Rough figures, taken from calculations and perturbed at random

| formula | space group | system | method | remark | result |
|---|---|---|---|---|---|
| monoclinic HfO2 | P21/c | Lu on Hf's site next to Mg on Hf's site | approximate HSE | the host may rearrange around Lu_Hf–Mg_Hf(+1); the host may rearrange around Lu_Hf–Mg_Hf(0) | charge-state transition level (1+/0) referenced to the VBM 0.8 eV |
| diamond cubic Si | - | Al at a substitutional site neighboring In at a substitutional site | approximate HSE | - | charge-state transition level (0/1-) under the CBM 0.87 eV |
| 4H-SiC | - | F replacing C neighboring F at an interstitial site | approximate HSE | - | binding energy of the complex for F_{C}•• + Fᵢ′ ⇌ (F_{C}–Fᵢ)• (positive = bound) 3.92 eV |
| β-Ga₂O₃ | C2/m | Li replacing Ga neighboring Sn replacing Ga | approximate HSE | - | charge-state transition level (2+/1+) referenced to the VBM 0.53 eV |
| HfZrO₄ | Pc | Ga replacing Hf neighboring Mg replacing Hf, an ordered alloy | approximate HSE | the host may rearrange around Ga_Hf–Mg_Hf(0); the host may rearrange around Mg_Hf(0) | binding energy of the complex for neutral defects (positive = bound) 1.44 eV |
| baddeleyite (ZrO₂) | - | Ge replacing Zr neighboring Ti replacing Zr | approximate HSE | - | binding energy of the complex for Ge_{Zr}′′ + Ti_{Zr}× ⇌ (Ge_{Zr}–Ti_{Zr})′′ (positive = bound) 0.04 eV |
| hexagonal GaN | - | Sc replacing Ga neighboring Li at an interstitial site | approximate HSE | - | binding energy of the complex for Sc_{Ga}× + Liᵢ• ⇌ (Sc_{Ga}–Liᵢ)• (positive = bound) 0.33 eV |
| BN | P63/mmc | Ar migration by the interstitial mechanism, hexagonal, charge 0 | approximate r²SCAN | - | energy barrier for migration within the (0 0 1) plane 0.27 eV |
| wurtzite AlN | P6₃mc | Li replacing Al neighboring Si replacing Al | approximate HSE | - | binding energy of the complex for Li_{Al}′ + Si_{Al}• ⇌ (Li_{Al}–Si_{Al})× (positive = bound) 0.63 eV |
| cubic GaAs | - | Te replacing As neighboring the Ga vacancy | approximate HSE | - | charge-state transition level (1-/2-) referenced to the VBM 0.45 eV |
| cuprite Cu₂O | - | diffusion of interstitial N, charge state -1 | approximate HSE | At the lowest form the closed shell isn't the lowest electronic state; In HSE06 the form with 2 unpaired electrons is 0.26 eV lower, and its own barrier is 1.32 eV | 3D migration barrier 1.37 eV |
| B3 AlAs | - | Be replacing Al neighboring O replacing As | approximate HSE | - | binding energy of the complex for E_F at midgap (positive = bound) 1.24 eV |
| garnet Y₃Al₅O₁₂ | - | diffusion of interstitial S, charge state -2 | approximate r²SCAN | r2SCAN's barrier changed by +0.52 eV from the smaller supercell to the larger, so it may not be converged in the cell's size; In r2SCAN a form with the displaced host atom further from the guest, or the host further rearranged, lies up to 0.4 eV below the lowest compact form | E_m along [1 1̄ 1̄] 2.4 eV |
| CaF2 | Fm-3m | vacancy of Ca next to a vacancy of F | approximate HSE | the host may rearrange around v_Ca–v_F(+1) | charge-state transition level (1+/0) referenced to the VBM 1.37 eV |
| cubic Sc2O3 | Ia-3 | N on O's site next to N on O's site | approximate HSE | - | binding energy of the complex for N_{O}× + N_{O}• ⇌ (N_{O}–N_{O})• (positive = bound) 3.15 eV |
| quartz (SiO₂) | P3₂21 | As replacing Si neighboring interstitial O | approximate HSE | - | binding energy of the complex for As_{Si}× + Oᵢ′ ⇌ (As_{Si}–Oᵢ)′ (positive = bound) 3.28 eV |